These calculated values have been blurred a little, so none is exact.

The approximate hybrid DFT (HSE06) value of the partition energy (inside Si less inside Si0.75Ge0.25) for Be in place of Ge or Si at the interface of Si on Si0.75Ge0.25(001) (1.66×10¹⁴ per cm²) (remark: the alloy is an ordered stand-in) is 0.2 eV.
The partition energy (inside Ge less inside Si) for Se in place of Ge or Si at the interface of Ge on Si(110) (1.59×10¹⁴ per cm²), according to approximate DFT (r2SCAN), is -0.01 eV.
For reference, the approximate DFT (r2SCAN) partition energy (inside Si less inside Si0.75Ge0.25) for substitutional Tl on Ge or Si sites at the Si/Si0.75Ge0.25(001) heterointerface (at a coverage of 1.66 × 10¹⁴ atoms cm⁻²) (remark: the alloy is an ordered stand-in) is 0.05 eV.
For interfacial As-site P in the In0.5Al0.5As/In0.5Ga0.5As(001) heterostructure (at a coverage of 1.44 × 10¹⁴ atoms cm⁻²), approximate hybrid DFT (HSE06) gives the partition energy (inside In0.5Al0.5As less inside In0.5Ga0.5As) as -0.17 eV.
The partition energy (inside Si0.75Ge0.25 less inside Si) for Li as an interstitial at the interface of Si0.75Ge0.25 on Si(110) (1.19×10¹⁴ per cm²) (remark: the alloy is an ordered stand-in), according to approximate DFT (r2SCAN), is about 0.02 eV.
The approximate DFT (r2SCAN) number for the partition energy (inside In0.5Al0.5P less inside In0.5Ga0.5P) of interstitial F at the In0.5Al0.5P/In0.5Ga0.5P(001) interface (at a coverage of 1.55 × 10¹⁴ atoms cm⁻²) is -0.6 eV.
